Estimates for ideal, clean interfaces

Hf (10-10) with a NbTe₂ (10-1) overlayer by ML-r2SCAN+rVV10 => work of separation 1.8 J/m2
Pm-3m TiIr3(111) on Fd-3m Pd13Te3(111) by ML-r2SCAN+rVV10 => work of separation 3.5 J/m2